{"formula": "amorphous In14Ge12Se74", "xc": "ML-r2SCAN with HSE06's shift", "remark": "a learned potential made the glass; this method failed a lab check", "estimated Tauc gap [eV]": 1.5}
{"formula": "F-43m CdS(110) on I4/mmm Ba3In2O6(001)", "xc": "ML-r2SCAN+rVV10 with HSE06 band edges", "valence offset (film less substrate) [eV]": 0.3}